Every entry in this file is a machine-learned estimate of what the listed functional would return, not a calculated or measured result. Some random noise has been added.

What does estimated HSE06 give for the association energy (energy released on pairing, with all species neutral) of the nearest-neighbour pair of substitutional Si on the O site and substitutional Sc on the Hf site in polar orthorhombic HfO2? 1.39 eV.
We consider F substituting for O and Sr occupying one Ti site side by side in anatase TiO2 (remark: all defects neutral), for which the estimated HSE06 pairwise binding energy is 3.8 eV.
Estimated HSE06 | a pair of adjacent defects in zinc-blende AlAs comprising Br on the As sublattice and one Si atom in place of a host As atom (remark: all defects neutral) | defect-defect binding energy | 1.9 eV
The defect binding energy (pair and separate parts all uncharged, positive means bound) for the Cd-on-In substitution and an interstitial Au atom in adjacent positions in the InGaZnO4 (P2/m) lattice, according to estimated HSE06, is 1.2 eV.
For cuprite Cu2O containing a single Ga atom replacing Cu and the S_O substitutional defect as nearest neighbours, the association energy (energy released on pairing, with all species neutral) at the estimated HSE06 level of theory is -0.1 eV.
With the estimated HSE06 functional, the pair binding energy (neutral charge states, negative if unbound) for monolayer MoS2 with Ti substituting for Mo sitting right next to a vacant Mo site works out to about 0.8 eV.
Going by estimated HSE06, the neutral-state binding energy for a single O interstitial adjacent to a single Ni atom replacing W in WSe2 (P63/mmc) should be 0.34 eV.
The short answer is that the estimated HSE06 pairing energy (isolated neutral defects minus neutral pair, positive if bound) for the first-neighbour pair formed by the Al-on-Sn substitution and one F atom in place of a host O atom in litharge-type SnO is 0.8 eV.
